Machine-learning estimates, not calculations

- HfZrO4 (Pc), one C atom in place of a host O atom and Be at an interstitial site on neighbouring sites, an ordered alloy: ML-HSE06 stabilization energy of the pair in C_O(+4) + Be_i(+2) → C_O–Be_i(+6) -0.72 eV
- wurtzite GaN (P63mc), Ba_Ga-C_N pair: surrogate HSE06 (remark: shallow levels aren't counted) transition level above valence band (+2/0) 0.92 eV
- β-Ga2O3, Mg occupying one Ga site and Te on the O sublattice on neighbouring sites: ML-estimated HSE06 (remark: shallow levels aren't counted) (+1/-1) level measured from the valence band maximum 2.16 eV
- 4H-SiC, 1NN complex of the H_i defect with Cl at a site normally held by Si: ML-estimated HSE06 binding energy (positive if they attract) (Cl_Si(0) + H_i(+1) → Cl_Si–H_i(+1)) 2.41 eV
- monoclinic HfO2, Sr interstitial in the +2 charge state: ML-r2SCAN migration energy 2.36 eV
- hexagonal La2O3 (P-3m1), Y on La's site next to interstitial F: ML-HSE06 charge-conserving binding energy for Y_La(0) + F_i(-1) → Y_La–F_i(-1) 0.23 eV
- alpha-quartz SiO2 (P3221), Se replacing an O atom beside Sb replacing a Si atom: ML-estimated HSE06 (remark: shallow levels aren't counted) transition level above valence band (+2/+1) 0.12 eV
- ceria (CeO2) (Fm-3m), first-neighbour pair formed by the W_Ce substitutional defect and Ca at a site normally held by Ce: estimated HSE06 stabilization energy of the pair in Ca_Ce(-2) + W_Ce(+2) → Ca_Ce–W_Ce(0) 0.86 eV
- diamond (C), N on C's site next to O on C's site: ML-estimated HSE06 (remark: shallow levels aren't counted) charge transition level (0/-1) below the conduction band minimum 1.88 eV
- zircon, ZrSiO4, As_Zr-Be_i complex: surrogate HSE06 binding energy (positive if they attract) (Fermi level at the valence band's top) -0.23 eV
- β-Si3N4, Sc atom occupying a Si site beside Be in place of one Si atom: ML-predicted HSE06 energy lowering upon pairing, Be_Si(0) + Sc_Si(0) → Be_Si–Sc_Si(0) 1.25 eV
- Y3Al5O12 (Ia-3d), Fe migration by the interstitial mechanism, garnet, charge +2: surrogate r2SCAN rate-limiting migration barrier 0.77 eV
- alpha-quartz GeO2 (P3121), P on the Ge site beside Ba replacing a Ge atom: estimated HSE06 binding energy, neutral complex from neutral partners 4.9 eV
- zinc-blende InP (F-43m), Cd substituting for In and one Sc atom in place of a host In atom on neighbouring sites: ML-predicted HSE06 pair binding energy at total charge -1 0.01 eV
- Ti (P63/mmc), C on the Ti site paired with a Ti vacancy, hcp: estimated r2SCAN activation energy for migration 1.64 eV
- rutile SnO2, 1NN complex of the B-on-Sn substitution with the Cu_i defect: surrogate HSE06 binding energy of the complex formed via B_Sn(-1) + Cu_i(+1) → B_Sn–Cu_i(0) 1.62 eV
- bixbyite In2O3, Cl on O's site next to Li on In's site: ML-estimated HSE06 (remark: shallow levels aren't counted) transition level for +1/0 relative to the VBM 0.73 eV
- ZnSe, -1 state of mobile interstitial Co, zinc-blende: surrogate HSE06 rate-limiting migration barrier 0.64 eV
- diamond cubic Si, Cl_i-Fe_i complex: estimated HSE06 (remark: shallow levels aren't counted) +1/0 level relative to the VBM 0.98 eV
- SrTiO3 (I4/mcm), N hopping via vacancies, tetragonal, on O's site, paired with a vacancy of O, charge +3: ML-estimated HSE06 energy barrier for diffusion (excluding formation) 1.09 eV
- HfSiO4 (I41/amd), manganese migration by the interstitial mechanism, zircon-type, charge +1: ML-estimated r2SCAN migration barrier 0.59 eV
- bulk 2H-MoS2, Re at a Mo site paired with a Cr atom at an interstitial site: ML-HSE06 binding energy for all-neutral constituents 0.45 eV
- Ge, vacancy-mediated Ru_Ge (V_Ge partner) in charge state 0, diamond-cubic: ML-estimated r2SCAN long-range migration barrier 1.53 eV
- wurtzite AlN, Ge_Al-Sb_Al complex: estimated HSE06 reaction energy gain for Ge_Al(+1) + Sb_Al(0) → Ge_Al–Sb_Al(+1) 0.17 eV
- anatase TiO2, nearest-neighbour configuration of the Cu-on-Ti substitution and the Nb-on-Ti substitution: ML-HSE06 complex binding energy with E_F at the conduction band's bottom 0.4 eV
- monoclinic ZrO2, complex of hafnium on the zirconium site and a lutetium atom occupying a zirconium site: estimated HSE06 energy lowering upon pairing, Hf_Zr(0) + Lu_Zr(-1) → Hf_Zr–Lu_Zr(-1) 0 eV
- bulk 2H-WS2, Se_S-Zn_W complex: ML-estimated HSE06 (remark: shallow levels aren't counted) -2/-3 charge-state transition energy above the VBM 1.14 eV
- wurtzite ZnO (P63mc), single Zn interstitial paired with a single C interstitial at nearest-neighbour distance: ML-predicted HSE06 binding energy associated with C_i(+2) + Zn_i(+2) → C_i–Zn_i(+4) -1.61 eV
- bixbyite Sc2O3, Mn interstitial beside N in place of one O atom: ML-estimated HSE06 equilibrium binding energy at the conduction band's bottom 0.03 eV
- cubic BN, Zn on B's site next to interstitial F: estimated HSE06 (remark: shallow levels aren't counted) transition level for +1/0 relative to the VBM 0.22 eV
- zinc-blende AlAs (F-43m), one Mg atom in place of a host Al atom as a nearest neighbour of the Zr_Al substitutional defect: ML-predicted HSE06 (remark: shallow levels aren't counted) 0/-1 ionization level above the VBM 2.09 eV
- crystalline InGaZnO4, with Ga and Zn ordered in rows, Hf at a site normally held by In with the Si-on-Ga substitution as its nearest neighbour: ML-HSE06 binding energy for E_F pinned at mid-gap -0.13 eV